Calculated results with some random noise added

We ran approximate HSE06 on La on Hf's site next to N on O's site in HfZrO4 (space group Pc) (an ordered alloy) and found that its binding energy (positive if they attract) (La_Hf(-1) + N_O(+1) → La_Hf–N_O(0)) is 0.5 eV. We ran approximate HSE06 on the complex formed by a nitrogen substitutional on oxygen and a nitrogen substitutional on oxygen in IGZO (InGaZnO4) (space group P2/m, no. 10) (an ordered alloy) and found that its binding energy (positive if they attract) (N_O(-1) + N_O(-1) → N_O–N_O(-2)) is 0.1 eV. We ran approximate HSE06 on the complex formed by a tungsten substitutional on hafnium and a lanthanum substitutional on hafnium in monoclinic hafnium dioxide (space group P2_1/c, no. 14) (remark: some electrons of La_Hf–W_Hf(-4) may be the host's own; some electrons of W_Hf(-3) may be the host's own) and found that its binding energy (positive if they attract) (La_Hf(-1) + W_Hf(-3) → La_Hf–W_Hf(-4)) is -0.14 eV. We ran approximate HSE06 on Ge on Si's site next to Ti on Si's site in β-Si3N4 (space group P63/m) and found that its binding energy (positive if they attract) (between neutral defects) is 0.17 eV.